Rough figures, taken from calculations and perturbed at random

We ran approximate HSE06 on a nearest-neighbor pair of a Sc atom occupying a Hf site and Ca at a Hf site in m-HfO2 and found that its binding energy associated with Ca_Hf(-2) + Sc_Hf(-1) → Ca_Hf–Sc_Hf(-3) is -0.71 eV. We ran approximate HSE06 on B on Si's site next to Sb on Si's site in zinc-blende SiGe in F-43m (an ordered alloy) (remark: B_Si(-1) can rearrange into a lower defect) and found that its binding energy (positive if they attract) (between neutral defects) is 1.57 eV. When the S-on-O substitution and one Al atom in place of a host Zn atom on neighbouring sites in wurtzite ZnO in P63mc is calculated with approximate HSE06, the binding energy with pair and constituents neutral is -0.28 eV. When an oxygen interstitial beside substitutional tungsten on the indium sublattice in bixbyite In2O3 is calculated with approximate HSE06, the +3/+1 level below the conduction band minimum is 1.22 eV. When Sc in place of one Si atom beside a B_C substitution in 4H-SiC is calculated with approximate HSE06 (remark: B_C–Sc_Si can rearrange into a lower defect), the transition level above valence band (0/-1) is 1.11 eV. We ran approximate HSE06 on the nearest-neighbour configuration of one Al atom in place of a host Mg atom and a single Mg vacancy in B1 MgO and found that its 0/-1 charge-state transition energy above the VBM is 0.83 eV. When O-site Cl with an adjacent O vacancy with charge +3 in SnO2 in P42/mnm (rutile) is calculated with approximate HSE06, the migration barrier (in all three dimensions) is 1.7 eV. We ran approximate HSE06 on the nearest-neighbour configuration of Ti at a site normally held by Zr and a single C atom replacing O in monoclinic ZrO2 and found that its +2/-2 level, VBM-referenced is 3.23 eV. When B migration by the vacancy mechanism in CoSi2 in Fm-3m (fluorite-type, on Si's site, paired with a vacancy of Si) is calculated with approximate r2SCAN, the migration barrier (in all three dimensions) is 1.96 eV. When a single O vacancy immediately neighbouring the C-on-Si substitution in quartz (SiO2) in P3221 is calculated with approximate HSE06 (remark: some electrons of C_Si–v_O(-3) may be the host's own; C_Si–v_O(-3) may not be converged), the ε(-2/-3) referenced to the valence band edge is 8.27 eV. When Mn on Ta moving with a neighbouring V_Ta in Ta (bcc) is calculated with approximate r2SCAN, the migration barrier (in all three dimensions) is 1.05 eV. We ran approximate HSE06 on Ga on Al's site next to Mg on Al's site in α-Al2O3 in R-3c and found that its +2/+1 thermodynamic level (from VBM) is 0.64 eV. When a nearest-neighbor pair of N in place of one Ge atom and B replacing a Ge atom in diamond-cubic Ge in Fd-3m is calculated with approximate HSE06, the -3/-4 level relative to the VBM is 0.02 eV. We ran approximate HSE06 on Al occupying one Ga site in the first coordination shell of P at a site normally held by N in wurtzite GaN and found that its binding energy for E_F pinned at mid-gap is 0.06 eV. When Sb interstitial, q = +5 in Ga2O3 (β-phase) is calculated with approximate HSE06 (remark: r2SCAN's barrier changed by +0.42 eV from the smaller supercell to the larger, so it may not be converged in the cell's size; In r2SCAN a form with the displaced host atom further from the guest, or the host further rearranged, lies up to 0.7 eV below the lowest compact form; The r2SCAN search in 90 sites also met a path whose top is at only about 1.3 eV), the rate-limiting migration barrier (along [0 0 1]) is 1.9 eV. We ran approximate HSE06 on N at an O site beside N at an O site in bixbyite Sc2O3 and found that its +2/+1 level relative to the VBM is 2.43 eV. We ran approximate r2SCAN on H_i in the +1 charge state in GaSb (zinc-blende) and found that its long-range migration barrier (in all three dimensions) is 0.72 eV. When O in interstitial configuration in fcc Au is calculated with approximate r2SCAN, the rate-limiting migration barrier (in all three dimensions) is 0.23 eV. We ran approximate HSE06 on a vacant N site immediately neighbouring Mg at a site normally held by B in hexagonal BN (remark: at or just beyond a band edge in HSE06) and found that its +2/+1 level relative to the VBM is -0.21 eV. When a complex of Se substituting for As and the Ga vacancy in zinc-blende GaAs in F-43m is calculated with approximate HSE06 (remark: v_Ga can rearrange into a lower defect), the fixed-charge binding energy (q = -2) is 1.48 eV. When C on N's site next to interstitial O in β-Si3N4 is calculated with approximate HSE06, the transition level above valence band (+1/0) is 1.37 eV. We ran approximate HSE06 on As migration by the vacancy mechanism in CdTe in F-43m (zinc-blende, on Te's site, paired with a vacancy of Te, charge +1) and found that its hopping barrier for long-range diffusion (in all three dimensions) is 1.64 eV. We ran approximate HSE06 on interstitial Co with charge +2 in CaF2 (fluorite-type, unpaired electrons: 3) (remark: By the program's test, r2SCAN's top is a crossing of two electronic states, and not a smooth saddle) and found that its migration barrier (in all three dimensions) is 2.81 eV. We ran approximate r2SCAN on Ga substituting Y and migrating via a Y vacancy [-3] in bixbyite Y2O3 and found that its long-range migration barrier (in all three dimensions) is 2.32 eV.